These calculated values have been blurred a little, so none is exact

According to approximate HSE06, Cl on O's site next to F on O's site in beta-Ga2O3 (space group C2/m) has an association energy (Fermi energy at the conduction band edge, positive if bound) of -0.3 eV.
According to approximate r²SCAN, diffusion of the Cl_{O}-V_{O} complex in tetragonal SnO (space group P4/nmm, tetragonal) (+1 charge state) has a migration energy for two-dimensional diffusion in the (0 0 1) plane of 1.44 eV.
According to approximate HSE06, O on Se's site next to a vacancy of Se in 2H-WSe2 (space group P63/mmc) has an association energy ((O_{Se}-V_{Se})′ formed from O_{Se}^{×} + V_{Se}′, positive if bound) of 0.12 eV.
At the approximate r²SCAN level, diffusion of the F_{O}-V_{O} complex in MgO (+3 charge state) (remark: The guest and the vacancy have formal charges of one sign, so they may repel, and be kept together only by the definition) shows a migration barrier for 3D diffusion of 1.68 eV.
According to approximate HSE06, C on O's site next to F on O's site in HfO2 (space group Pca21) has an E_CBM - E(+1/+2) of 3.22 eV.
At the approximate HSE06 level, an O vacancy next to Zr-site Al (V_{O}–Al_{Zr}) in monoclinic ZrO2 (space group P2_1/c, monoclinic) (remark: at or just beyond a band edge in HSE06) shows an E(-2/-1) - E_VBM of 5.54 eV.
According to approximate HSE06, a Zr vacancy next to an O vacancy (V_{Zr}–V_{O}) in zircon (ZrSiO4) (remark: v_O–v_Zr(-4) may not be converged) has an E(-4/-2) - E_VBM of 5.31 eV.
According to approximate HSE06, Hf-site Ti next to O-site N (Ti_{Hf}–N_{O}) in zircon-type HfSiO4 has an E(+2/+3) - E_VBM of 1.5 eV.
At the approximate HSE06 level, Zr on In's site next to a vacancy of In in bixbyite In2O3 (space group Ia-3) (remark: the host may rearrange around Zr_In–v_In(+1)) shows an E(-2/+1) - E_VBM of 1.74 eV.
At the approximate HSE06 level, a substitutional B dopant next to a substitutional Al dopant (B_{C}–Al_{C}) in diamond (C) shows an E(-2/-1) - E_VBM of 4.17 eV.
According to approximate HSE06, Si-site Hf next to Si-site Al (Hf_{Si}–Al_{Si}) in β-Si3N4 (space group P6_3/m, hexagonal) has an E(-1/0) - E_VBM of 0.69 eV.
At the approximate HSE06 level, Y on Ti's site next to Y on Ti's site in anatase TiO2 (space group I41/amd) (remark: the host may rearrange around Y_Ti–Y_Ti(+1)) shows an E(0/+1) - E_VBM of 0.85 eV.